{"formula": "interface between largely disordered Si3Fe and amorphous Al2O3, with 4.5 interfacial O atoms per nm²", "xc": "ML-r²SCAN", "remark": "a learned potential made the glass; this method failed a lab check", "effective work function of the metal on the dielectric [eV]": 4.1}
{"formula": "interface between largely disordered AlPt and amorphous Al2O3", "xc": "ML-r²SCAN", "remark": "a learned potential made the glass; this method failed a lab check", "effective work function of the metal on the dielectric [eV]": 4.2}